Machine-learning estimates, not calculations

Calculations on the nearest-neighbour configuration of one Sn atom in place of a host Zr atom and P substituting for O in monoclinic ZrO2 with ML-estimated HSE06 yield a binding energy for P_O(+3) + Sn_Zr(0) → P_O–Sn_Zr(+3) of 1.04 eV.
Calculations on the Nb_Si-Y_Hf pair in HfSiO4 (I41/amd) with ML-HSE06 yield a pair binding energy for a Fermi level at the conduction band's bottom of -0.25 eV.